Estimated by a model fitted to DFT

| Formula | Theory | Remark | Work of separation W_sep [J m⁻²] |
|---|---|---|---|
| orthorhombic CuTe(001)/orthorhombic Nb2B3(010) | estimated r2SCAN+rVV10 | - | 2.04 |
| Fm-3m TaC(100) on R-3m RbErS2(10-11) | estimated r2SCAN+rVV10 | this method failed a lab check: work of separation | 0.58 |
| rhombohedral TlBiS2(0001)/cubic ZrO2(111) | estimated r2SCAN+rVV10 | - | 0.27 |
| Mg(0001) on a caesium chloride-structured RuSi(110) substrate | estimated r2SCAN+rVV10 | this method has passed no lab check, and failed one on pairs that react | 2.26 |